The following values are all machine-learning estimates of the named functional's results, rather than calculations or measurements. Some random noise has been added.

The ML-estimated HSE06 functional places the incremental binding energy (separate cluster and interstitial minus the combined complex, all neutral) for the Na interstitial held at a vacancy whose nearest neighbours include one Se in Ge at 1.7 eV.
The ML-estimated r2SCAN+rVV10 data give the relaxed adhesion energy (work per area to split the interface, minimized over which surface keeps the impurity) for Re(0001) deposited over 13.0 atoms of B per square nanometre on rutile-type TiO2(101) (remark: this method failed a lab check: a work of adhesion's change between two substrates) as about 1.5 J/m2.
For the pair binding strength (energy by which the neutral pair lies below its separate neutral constituents) for the Co_Ge substitutional defect with one Pd atom in an interstitial position as its nearest neighbour in Ge, the ML-estimated HSE06 value is about 1.2 eV.
For Ru(0001) bonded to NbC(001) (rock salt structure) with 7.1 atoms of O per square nanometre in between (remark: this method has passed no lab check, and failed one on pairs that react), the relaxed interfacial work of separation expected from ML-estimated r2SCAN+rVV10 is about 1.66 J/m².
ML-estimated HSE06 predicts the binding energy for an extra Pt atom on the monolayer next to the Sn_Mo substitutional defect in monolayer MoSe2 (remark: all defects neutral) to be 2.4 eV.
Using ML-estimated r2SCAN, we find that the segregation energy (minimum dopant energy over interface sites minus its energy within the semiconductor) for an interstitial Cr atom at the boundary between Ge(110) and a film of Y3Si5 (remark: an idealized interface) is -2.7 eV.
Method: ML-estimated r2SCAN+rVV10; property: work of separation (relaxed, with the impurity staying on whichever surface gives the lower energy); structure: a film of Pd(111) on delafossite-type PdCoO2(01-12) with Al at a dose of 1.4e15 cm^-2 at the interface (remark: this method has passed no lab check, and failed one on pairs that react); value: 3.4 J/m².
Note that the ML-estimated HSE06 neutral-pair binding energy for the Re-on-C substitution adjacent to a vacancy left by a missing C atom in diamond is 7.6 eV.
Entry for Ni at an interstitial site at the interface of Sr5Ge3 on Ge(110) (remark: an idealized interface): ML-estimated r2SCAN dopant segregation energy (positive if the dopant prefers the semiconductor interior to every interface site) = -1.4 eV.
Note that the ML-estimated r2SCAN relaxed work of separation (cost per unit area of detaching the film, with the impurity on the more favourable face) for a layer of Ru(0001) on a substrate of tugarinovite-type MoO2(-101) with O at an areal density of 7.4 nm^-2 sandwiched between them (remark: not checked against measurements) is 0.9 J/m2.
